Calculated results with some random noise added

Formula; Symmetry; System; Theory; Remark; Result
wurtzite AlN; -; O on N's site next to interstitial H; approximate HSE06; -; pair binding energy for a Fermi level at the conduction band's bottom 0.15 eV
InGaZnO4; P2/m; single Hf atom replacing In as a nearest neighbour of substitutional Al on the Ga site, an ordered alloy; approximate HSE06; -; binding energy evaluated at the valence band's top -0.07 eV
4H-SiC; -; Be on Si's site next to Ge on Si's site; approximate HSE06; -; transition level above valence band (0/-1) 0.76 eV
monoclinic HfO2; -; La replacing a Hf atom next to S substituting for O; approximate HSE06; "the host may rearrange around La_Hf–S_O(+3); a level of La_Hf–S_O may be missing"; +3/+1 charge-state transition energy above the VBM 1.73 eV
wurtzite GaN; -; Sn_Ga + V_Ga complex in the -2 charge state; approximate HSE06; -; migration barrier (within the (0 0 1) plane) 3.07 eV
Si3N4; P63/m; Hf interstitial with charge +2, β-phase, unpaired electrons: 2; approximate r2SCAN; -; kinetic barrier to long-range diffusion (along [0 0 1]) 0.85 eV
α-Al2O3; -; vacancy on the Al site next to an O vacancy; approximate HSE06; v_Al can rearrange into a lower defect; binding energy of the 0 complex 2.92 eV
TiO2; I41/amd; Br migration by the interstitial mechanism, anatase, charge -1; approximate r2SCAN; -; migration barrier (within the (0 0 1) plane) 0.87 eV
bixbyite In2O3; -; F_O-F_i pair; approximate HSE06; "F_i(+1) can rearrange into a lower defect; F_i can rearrange into a lower defect"; binding energy at E_F = the host's own trapped hole's level 0.12 eV
monoclinic ZrO2; -; nearest-neighbour configuration of one Si atom in place of a host Zr atom and Hf at a site normally held by Zr; approximate HSE06; some electrons of Hf_Zr–Si_Zr(-2) may be the host's own; thermodynamic -1/-2 level above the valence band 5.03 eV
BN; P63/mmc; interstitial In carrying total charge +1, hexagonal; approximate HSE06; -; hopping barrier for long-range diffusion (within the (0 0 1) plane) 0.15 eV
zinc-blende ZnTe; -; In_Zn bound to a nearest-neighbour Zn vacancy [-1]; approximate r2SCAN; -; long-range migration barrier (in all three dimensions) 1.09 eV
diamond; -; Ca in interstitial configuration in the +2 charge state, unpaired electrons: 2; approximate HSE06; "In r2SCAN a form with the displaced host atom further from the guest, or the host further rearranged, lies up to 0.6 eV below the lowest compact form; If the spin changes on the way, to 0 unpaired electrons, the barrier in r2SCAN could be as low as 2.29 eV, or lower if opposite spins part; If the spin changes on the way, to 0 unpaired electrons, the barrier in HSE06 could be as low as 2.50 eV, or lower if opposite spins part"; kinetic barrier to long-range diffusion (in all three dimensions) 2.68 eV
HfZrO4; Pc; C on O's site next to Sr on Hf's site, an ordered alloy; approximate HSE06; the host may rearrange around C_O–Sr_Hf(+2); position of the +2/0 level above the VBM 3.06 eV
orthorhombic Si2N2O; -; N_O-O_N complex; approximate HSE06; -; position of the 0/-2 level above the VBM 5.28 eV
β-Ga2O3; -; nearest-neighbour configuration of substitutional Mg on the Ga site and substitutional N on the O site; approximate HSE06; -; binding energy (positive if they attract) (Fermi level at the host's own trapped hole's level) 1.39 eV